# Neural-network predictions

formula & space group & case & theory & remark & result \\
\hline
CsCdAl2As3 & Ama2, #40 & - & ML-r2SCAN & - & electronic permittivity by r2SCAN 8.4 \\
TaNb7Ga8Pd8 & P63/mmc, #194 & - & ML-PBEsol & - & phonon-limited resistivity at 300 K 91 μΩ cm \\
two-layer MgAl2Te4 slab & - & - & ML-r2SCAN+rVV10 & this method failed a lab check & work of separation 0.226 J/m² \\
amorphous 54SiO2·19Al2O3·15.3P2O5·11.7B2O3 & - & - & ML-r2SCAN with HSE06's shift & a learned potential made the glass; this method failed a lab check & estimated Tauc gap 7.34 eV \\
BiW2S4Cl3 & P312, #149 & substitutional N on the S site & an ML model of the study of a defect (r2SCAN+rVV10, against HSE06's band edges) & further charges may be stable & defect's formation energy in mid-gap, under the growth that favours it 1.45 eV \\
potassium nitride (K3N) & Fm-3m, #225 & N vacancy & ML-HSE06 & further charges may be stable & transition level above valence band (+1/0) 1.31 eV \\
AuGaAl & R-3m & Au migration by the interstitial mechanism, path: the easiest & ML-r2SCAN on a learned potential's paths & - & migration barrier 0.72 eV \\
lutetium monoxide (LuO) & Pnnm, #58 & - & ML-r2SCAN & - & shear modulus 55 GPa \\
Mg2NbN3 & Ccc2, #37 & N interstitial, in the growth that favours it most & ML-r2SCAN with HSE06 band edges & further charges may be stable & formation energy with Fermi level in mid gap 3.32 eV \\
Ba3SrO4 & R-3c & - & ML-r2SCANh & without LO-TO splitting & top optical phonon 397 cm-1 \\
cubic trivanadium silicide (100) contact to rhombohedral Sb2Te2Se(0001) & - & - & ML-r2SCAN+rVV10 with HSE06 band edges & this method failed a lab check & electron barrier -0.07 eV \\
In2HfAg3 & Cmcm, #63 & - & ML-r2SCAN & - & phonon-limited resistivity at 300 K 28.5 μΩ cm \\
amorphous Mo65Al35 oxynitride with 25% N & - & - & ML-r2SCAN+rVV10 & a learned potential made the glass & formation energy -2.19 eV/atom \\
Pt2Au3 & P63/mmc, #194 & Pt–Au antisite pair, charge: 0 & ML-r2SCAN & - & energy to exchange two nearby atoms 0.27 eV \\
Ru host with Mo solute at T = 700 K & - & - & ML-r2SCAN & - & free energy of segregation to grain boundaries -0.15 eV \\
Fe3Cu2Au3 & P4/mmm & (103) surface & ML-r2SCAN & - & surface energy 1.44 J/m2 \\
KAu3Te2 & P-3m1, #164 & - & ML-r2SCAN+rVV10 & - & hole mass 0.39 m_e \\
Sr2PdZrO6 & C2/m, #12 & (1 0 0) slab, from the bulk band edges & ML-r2SCAN & - & ionization energy 5.78 eV \\
SrCuScTeS2 & Cmcm, #63 & - & ML-r2SCANh & - & electronic permittivity 6.89 \\
amorphous As46Ge24S30 & - & - & ML-r2SCAN & a learned potential made the glass & static dielectric constant 13.0 \\
Y6GaS5 & C2/m, #12 & - & ML-r2SCAN & - & bulk modulus 88 GPa \\
cubic calcium fluoride (110)/rhombohedral RbSmSe2(10-14) heterojunction & - & - & ML-r2SCAN+rVV10 with HSE06 band edges & 4f levels left out & valence offset (film less substrate) -5.06 eV \\
Nb4Sn2CN & P-3m1, #164 & - & ML-r2SCAN & - & bulk modulus 172 GPa \\
amorphous SiO2/HfO2 with an oxide layer of 50% Cs and 50% Mg & - & - & ML-r2SCAN & a learned potential made the glass; this method failed a lab check; the HfO2 is largely crystalline & threshold shift -1.381 V \\
Rb2Sr2GeNb2O10 & I4/mmm, #139 & - & ML-r2SCAN & - & electronic permittivity by r2SCAN 4.07 \\
β-Al0.25In0.5Ga1.25O3–β-AlxIn1−xGaO3 (x = 0.75) heterointerface on β-Al0.75In0.5Ga0.75O3(001) & - & - & an ML model of a dielectric-dependent hybrid+SOC & this method failed a lab check & hole barrier from the first layer into the second 0.15 eV \\
ferroelectric orthorhombic hafnium oxide (100) on cubic osmium monosilicide (100) & - & - & ML-r2SCAN+rVV10 & this method failed a lab check & work of separation 1.85 J/m² \\
B4Sb2O9 & Pbam, #55 & (0 4 1) slab & ML-r2SCAN & - & ionization energy 6.60 eV \\
Ba3LaTi4N4O4 & Pmm2, #25 & (0 0 1) slab & ML-r2SCAN & - & surface energy 0.42 J/m2 \\
Ba10Zn3Re12Se6S25 & Cc, #9 & at 300 K & ML-r2SCAN+rVV10 & - & isotopically pure lattice thermal conductivity 0.76 W/(m K) \\
Si0.78125Ge0.09375Sn0.125–Si1−xGex (x = 0.40625) heterointerface on Ge0.875Sn0.125(001) & - & - & ML-HSE06+SOC & this method failed a lab check & hole barrier from the first layer into the second -0.07 eV \\
Mg2O(CN2) & P63/mmc, #194 & - & ML-r2SCAN+rVV10 & - & estimated band gap 4.12 eV \\